These calculated values have been blurred a little, so none is exact

Calculations on Sn migration by the interstitial mechanism in Si [Fd-3m] (diamond-cubic, charge 0) with approximate r2SCAN (remark: In r2SCAN a form with the displaced host atom further from the guest, or the host further rearranged, lies up to 0.1 eV below the lowest compact form) yield an Em (3D) of 0.67 eV.
With approximate HSE06, we obtain for a C-on-O substitution next to a Cl-on-O substitution in monoclinic O₂Zr (remark: the host may rearrange around C_O–Cl_O(+7); C_O–Cl_O(+7) may not be converged; C_O(+6) may not be converged; a level of C_O–Cl_O may be missing) an Eb ((C(O)–Cl(O))⁷⁺ from C(O)⁶⁺ + Cl(O)⁺, energy cost of separating the pair) of 0.11 eV.
With approximate HSE06, we obtain for La on Zr's site next to Y on Zr's site in HfZrO4 [Pc] (an ordered alloy) (remark: the host may rearrange around La_Zr–Y_Zr(+2); the host may rearrange around La_Zr–Y_Zr(+1)) a (2+/+) CTL above the VBM of 1.02 eV.
With approximate HSE06, we obtain for Mg on In's site next to P on In's site in zinc-blende InP [F-43m] an Eb ((Mg(In)–P(In))⁺ from Mg(In)⁻ + P(In)²⁺, energy cost of separating the pair) of 0.97 eV.
Calculations on a Mg-on-Hf substitution next to a Sc-on-Hf substitution in orthorhombic hafnium oxide (HfO₂) [Pca2₁, no. 29] with approximate HSE06 (remark: the host may rearrange around Mg_Hf–Sc_Hf(+1); the host may rearrange around Mg_Hf(+1)) yield an Eb ((Mg(Hf)–Sc(Hf))⁺ from Mg(Hf)⁺ + Sc(Hf)⁰, energy cost of separating the pair) of 0.74 eV.
With approximate HSE06, we obtain for a Te-on-P substitution next to a Zn-on-Ga substitution in gallium phosphide (GaP) an Eb (EF = Ev + Eg/2, energy cost of separating the pair) of 0.44 eV.
Calculations on a F-on-O substitution next to a F-on-O substitution in α-quartz O₂Si with approximate HSE06 yield an Eb (EF = Ev + Eg/2, energy cost of separating the pair) of 0.69 eV.
Calculations on Be on B's site next to O on N's site in BN [F-43m] with approximate HSE06 yield an Eb ((Be(B)–O(N))⁰ from Be(B)⁻ + O(N)⁺, energy cost of separating the pair) of 1.36 eV.
Calculations on a Mg-on-Al substitution in alpha-Al₂O₃ with approximate HSE06 yield a (0/-) CTL above the VBM of 0.78 eV.
Calculations on F diffusing interstitially in trigonal lanthanum oxide (La₂O₃) [P3̄m1, no. 164] (hexagonal, singly negative) with approximate HSE06 yield a ΔEm for migration in the (0 0 1) plane of 1.13 eV.
With approximate HSE06, we obtain for a Cl-on-O substitution next to a N-on-O substitution in β-Ga₂O₃ an Eb ((Cl(O)–N(O))²⁺ from Cl(O)⁺ + N(O)⁺, energy cost of separating the pair) of -0.29 eV.
With approximate HSE06, we obtain for a Si-site vacancy next to interstitial H in 4H-CSi (remark: v_Si–H_i can rearrange into a lower defect) a (-/2-) CTL above the VBM of 2.01 eV.